Estimated by a model fitted to DFT

Calculations on the Hf vacancy neighboring interstitial O in monoclinic hafnium oxide (P21/c) with estimated HSE06 hybrid DFT (remark: shallow levels aren't counted) yield a (2-/0) thermodynamic transition level above the valence band edge of 1.98 eV.